Estimates, from a fitted model

Columns: ML-estimated band gap E_g [eV]; ML-estimated enthalpy of formation [eV/at.]; ML-estimated thermal conductivity [W m⁻¹ K⁻¹]; ML-estimated ion-clamped dielectric constant
Ba₂As₀.₄₁Bi₁.₅₉Se₅ = 0.96 -1.19 0.477 11
Pb₀.₉₄Ge₀.₀₆S₂O₃ = 3.58 -1.18 1.05 4.3
Rb₀.₁Cs₀.₉GdZnO₃ (space group Cmcm, orthorhombic) = 4.60 -2.59 1.41 3.7
InSbSe₃ (space group P2₁/c, monoclinic) = 1.28 -0.42 0.71 11
Nd₄Ti(SeO)₄ = 0.41 -2.87 1.54 7.2
CaB2PtSe6 = 1.48 -0.65 2.09 7.3
CsNbBi₂I₇Br₅ = 1.48 -0.74 0.307 5.6
Li₃SmP₂ = 1.22 -1.14 3.06 9
Ba₄In₀.₉₄Al₀.₀₆AgSe₆ = 2.32 -1.69 0.58 5.8
KAlTe₂ = 2.66 -0.96 1.21 5.6
Pr₀.₉₉Ce₀.₀₁O₂ = 3.00 -3.37 7.3 5.6
ZnCo₄CuO₈ = 1.21 -1.30 6.7 6.5
Tl2Se3 = 1.08 -0.23 0.54 11
BaTl9Sb3I2Br18 = 2.47 -0.93 0.232 5.4
Sc₀.₀₆Er₂.₉₄GaCoS₇ (space group P6₃, hexagonal) = 1.56 -1.71 1.31 6.3
PbSe₀.₇₄S₀.₂₆ = 0.25 -0.50 1.44 21
PbW₂O₆ = 1.67 -1.95 12.7 6.3
HoCe₃I₂S₅ = 2.05 -2.24 0.76 5.4
Ca₂B₅H₂BrO₁₀ = 6.39 -2.59 2.33 2.8
K₃PrO₃ = 3.66 -2.25 1.60 3.1
Cd4Ga3BiO10 = 2.92 -1.66 1.84 4.3
Cu₂ZnSnS₁.₁Se₂.₉ = 1.17 -0.51 2.53 8
NaSi₂As₃ (space group C2/c, monoclinic) = 1.55 -0.29 4.63 9
Ni0.8Zn0.2O (space group Fm-3m) = 3.78 -1.36 11.6 5.0
ZrS0.6Se1.4 = 1.24 -1.59 5.3 9
Zn₀.₅Mg₀.₅WO₄ = 4.03 -2.37 2.97 4.3
SrLi₀.₅Na₁.₅GeS₄ = 3.74 -1.41 1.39 4.3
Tl₂TaV₂S₆ = 0.58 -0.94 0.94 10
IrSF = 1.68 -0.91 12.3 7.5
KLi₂SbSe₃ = 2.02 -1.02 0.78 5.1
Y₃MnCrS₇ = 1.41 -1.82 1.51 7.0
BaAs₂Hg₂O₈ = 3.10 -1.59 1.46 3.6